trigonal disodium selenite (space group P-3)
functional: ML-r2SCAN
hole effective mass: 4.1 m_e

trigonal Rb2IrAgH6 (space group P-3m1)
functional: ML-r2SCAN
hole effective mass: 7.4 m_e

orthorhombic KNaTiF6 (space group Pnma)
functional: ML-r2SCAN
hole effective mass: 23.5 m_e

BaSr3Y4Tl4S12 (space group Pnma)
functional: ML-r2SCAN
hole effective mass: 0.65 m_e

tetragonal MgThPd2Bi2 (space group I-42d)
functional: ML-r2SCAN
hole effective mass: 0.34 m_e

trigonal Ba3SrRe2N6 (space group P-3m1)
functional: ML-r2SCAN
hole effective mass: 1.85 m_e

orthorhombic ZrSnSe4 (space group Cmc21)
functional: ML-r²SCAN+rVV10
hole effective mass: 0.56 m_e

orthorhombic Mg11Zn11As8Se5O5 (space group Aea2)
functional: ML-r2SCAN
hole effective mass: 0.45 m_e

orthorhombic C10H16ClNO (space group Cmc21)
functional: ML-r²SCAN+rVV10
hole effective mass: 8.7 m_e

RbH3As4O12 (space group P1)
functional: ML-r2SCAN
hole effective mass: 16.4 m_e

tetragonal Na4NpS5 (space group I4/m)
functional: ML-r2SCAN
hole effective mass: 5.8 m_e

LiMg4CoF12 (space group I-4)
functional: ML-r2SCAN
hole effective mass: 30.0 m_e